Properties predicted by machine learning (not first-principles results)

La15Te9N5O6 (P-3m1, #164) | ML-r2SCAN | strongest infrared line's intensity: 7311 km/mol